Properties predicted by machine learning for known or invented materials (not first-principles results).

rhombohedral In7Ir9S24 in R3 was studied in ML-r2SCAN+rVV10, where its electron effective mass mn* (density of states) equals 1.4 m0.

monoclinic Ba4SnI4 in C2/m was studied in ML-r2SCAN+rVV10, where its electron effective mass mn* (density of states) equals 0.8 m0.